Estimated by a model fitted to DFT

Compound, Theory, Remark, Interfacial work of separation [J/m²]
Fm-3m VN (100)/F-43m NbRuSb (100) junction, ML-estimated r2SCAN+rVV10, this method failed a lab check: work of separation, 1.63
Pbam Y4C5 (110)/P42/mnm IrO2 (101) junction, ML-estimated r2SCAN+rVV10, -, 3.37
Pca21 HfO2 (100)/P4/nmm BaHCl (001) junction, ML-estimated r2SCAN+rVV10, -, 0.49
Fm-3m DyH2(110) on P4/mmm TiAl(110), ML-estimated r2SCAN+rVV10, -, 1.71
Cmcm YSi (111)/P63/mmc PtSn (10-10) junction, ML-estimated r2SCAN+rVV10, -, 1.7
CoAl (110)/CaCO3 (10−14), ML-estimated r2SCAN+rVV10, this method failed a lab check: a work of adhesion's change between two substrates, 0.65
Fm-3m TaN (100)/P63/mmc Os (0001) junction, ML-estimated r2SCAN+rVV10, -, 4.32
Pm-3m Ti3AlC (111)/P63/mmc WS2 (0001) junction, ML-estimated r2SCAN+rVV10, this method failed a lab check: work of separation, 1.37
P63/mmc Ti2GaN (0001)/P63/mmc Os (0001) junction, ML-estimated r2SCAN+rVV10, -, 5.84
Pnma NiSi (011)/I4/mmm Pa (101) junction, ML-estimated r2SCAN+rVV10, -, 3.96
P6/mmm YCo5 (10-10)/I41/amd YSi2 (101) junction, ML-estimated r2SCAN+rVV10, -, 4.13
R-3m B (10-11)/P63/mmc AgCoO2 (0001) junction, ML-estimated r2SCAN+rVV10, -, 2.24
P63/mmc Ti (10-10)/Fm-3m InTe (111) junction, ML-estimated r2SCAN+rVV10, -, 2.91
Fm-3m Au (111)/R-3m CuGaO2 (11-20) junction, ML-estimated r2SCAN+rVV10, this method failed a lab check: work of separation, 1.26
Fm-3m ErAs(100) on Cmcm VB(111), ML-estimated r2SCAN+rVV10, -, 2.31
C2221 BaNb2O6(010) on F-43m ZrCoBi(110), ML-estimated r2SCAN+rVV10, -, 1.37
Pm-3m ErMg (111)/Pnma PtSi (100) junction, ML-estimated r2SCAN+rVV10, -, 3.56
R-3m KLaTe2 (10-14)/Fm-3m CsH (110) junction, ML-estimated r2SCAN+rVV10, -, 0.48
I4/mmm Gd2BiO2 (001)/Fm-3m Cu (111) junction, ML-estimated r2SCAN+rVV10, -, 2.43
P63/mcm Y5Si3 (10-10)/Fm-3m Ni (111) junction, ML-estimated r2SCAN+rVV10, -, 3.79
Zn(0001) on Ta3N5(011) (pseudobrookite structure), ML-estimated r2SCAN+rVV10, this method failed its lab check, 0.96
P-6m2 NbN (10-12)/I4/mmm Ba3In2O6 (001) junction, ML-estimated r2SCAN+rVV10, this method failed a lab check: work of separation, 2.36
P-3m1 HfTe2 (0001)/Fd-3m ZnGa2O4 (110) junction, ML-estimated r2SCAN+rVV10, this method failed a lab check: work of separation, 0.33
I4/mmm Y2BiO2 (001)/Fm-3m Pt (111) junction, ML-estimated r2SCAN+rVV10, -, 3.89